Calculated results with some random noise added

baddeleyite-type HfO2, H interstitial defect neighboring a vacancy on the O sublattice (H_i–V_O)
functional: approximate HSE06
binding energy (positive if they attract) (Fermi level at the host's own trapped hole's level): -0.47 eV

4H-SiC, C interstitial neighboring Ti at the Si position (C_i–Ti_Si)
functional: approximate HSE06
binding energy (positive if they attract) (Ti_Si(0) + C_i(-1) → Ti_Si–C_i(-1)): 1.47 eV

HfZrO4 (Pc), Y on Zr's site next to a vacancy of O, an ordered alloy
functional: approximate HSE06
binding energy (positive if they attract) (between neutral defects): 4.19 eV

diamond cubic Si (Fd-3m, cubic), C interstitial defect neighboring substitutional Te (C_i–Te_Si)
functional: approximate HSE06
remark: the host may rearrange around Te_Si–C_i(0)
binding energy (positive if they attract) (between neutral defects): 1.56 eV

wurtzite AlN (P63mc), Mg on Al's site next to Mg on Al's site
functional: approximate HSE06
binding energy (positive if they attract) (Fermi level at the valence band's top): 0.32 eV

β-Si3N4 (P63/m), Al on Si's site next to Mg on Si's site
functional: approximate HSE06
remark: the host may rearrange around Al_Si–Mg_Si(+1)
binding energy (positive if they attract) (Al_Si(0) + Mg_Si(0) + h⁺ → Al_Si–Mg_Si(+1)): 0.42 eV

low quartz (SiO2), F interstitial defect neighboring Mg at the Si position (F_i–Mg_Si)
functional: approximate HSE06
remark: Mg_Si–F_i(-3) may not be converged; Mg_Si–F_i can rearrange into a lower defect; F_i can rearrange into a lower defect
binding energy (positive if they attract) (Mg_Si(-2) + F_i(-1) → Mg_Si–F_i(-3)): -1.24 eV

cubic Y2O3 (Ia-3), Si on Y's site next to Si on Y's site
functional: approximate HSE06
remark: the host may rearrange around Si_Y–Si_Y(0)
binding energy (positive if they attract) (Si_Y(-1) + Si_Y(+1) → Si_Y–Si_Y(0)): 1.27 eV

alpha-GaN, O at the N position neighboring Fe at the Ga position (ON–FeGa)
functional: approximate HSE06
binding energy (positive if they attract) (Fe_Ga(-1) + O_N(+1) → Fe_Ga–O_N(0)): 0.77 eV

bixbyite In2O3 (Ia-3), Al on In's site next to C on O's site
functional: approximate HSE06
remark: Al_In–C_O(+6) may not be converged; C_O(+6) may not be converged
binding energy (positive if they attract) (Al_In(0) + C_O(+6) → Al_In–C_O(+6)): 1.32 eV

InGaZnO4 (P2/m, monoclinic), vacancy on the Zn sublattice neighboring Hf at the In position (VZn–HfIn), atomically ordered alloy
functional: approximate HSE06
remark: the host may rearrange around Hf_In–v_Zn(+1); the host may rearrange around v_Zn(0)
binding energy (positive if they attract) (Hf_In(+1) + v_Zn(0) → Hf_In–v_Zn(+1)): 0.3 eV